# Predictions of a model fitted to DFT for real and hypothetical materials

When a (11-24)-oriented Hf2Sn2C surface (P63/mmc) is calculated with ML-r²SCAN, the surface energy γ is 1.4 J m-2.